Surrogate-model predictions

At the ML-predicted HSE06 level, one Ag atom in place of a host B atom adjacent to In on the B sublattice in cubic BN (remark: shallow levels aren't counted) shows a ε(-1/-2) above the valence band maximum of 2.91 eV.
According to surrogate HSE06, the Zn_La-Cu_i pair in hexagonal La2O3 (remark: shallow levels aren't counted) has a transition level above valence band (+2/+1) of 0.8 eV.
At the ML-estimated HSE06 level, substitutional Sr on the Si site adjacent to C at a site normally held by Si in α-quartz SiO2 (remark: shallow levels aren't counted) shows a transition level for +1/0 relative to the VBM of 1.37 eV.
According to ML-estimated HSE06, the Sr_Si substitutional defect immediately neighbouring the La-on-Zr substitution in zircon, ZrSiO4 (remark: shallow levels aren't counted) has a transition level above valence band (-1/-2) of 2.35 eV.
At the surrogate HSE06 level, Ag at a site normally held by Si and interstitial Cl on neighbouring sites in silicon (remark: shallow levels aren't counted) shows a thermodynamic 0/-1 level above the valence band of 0.9 eV.
At the ML-predicted HSE06 level, the In_Si-Mg_Si complex in hafnon, HfSiO4 (remark: shallow levels aren't counted) shows a position of the +1/0 level above the VBM of 0.53 eV.
According to estimated HSE06, the Ge vacancy adjacent to Zn at a site normally held by Ge in α-quartz GeO2 [P3121] (remark: shallow levels aren't counted) has a thermodynamic charge transition level (-1/-2) from the valence band of 2.98 eV.
At the ML-estimated HSE06 level, the first-neighbour pair formed by Ta on the Zr sublattice and Mn substituting for Zr in monoclinic ZrO2 (remark: shallow levels aren't counted) shows a transition level above valence band (+1/0) of 1.77 eV.
According to ML-HSE06, the Ti_C-Mn_i complex in 4H-SiC [P63mc] (remark: shallow levels aren't counted) has an energy of the +3/+2 transition above the valence band top of 0.5 eV.
At the ML-predicted HSE06 level, a Be interstitial paired with interstitial H in polar orthorhombic HfO2 (remark: shallow levels aren't counted) shows a transition level for -1/-3 relative to the VBM of 5.53 eV.
According to surrogate HSE06, Ti on Zr's site next to Y on Hf's site in HfZrO4 [Pc] (an ordered alloy) (remark: shallow levels aren't counted) has a position of the +1/0 level above the VBM of 0.61 eV.
According to ML-HSE06, substitutional Si on the Ga sublattice paired with interstitial Cu in β-Ga2O3 (remark: shallow levels aren't counted) has a ε(+2/0) above the valence band maximum of 3.7 eV.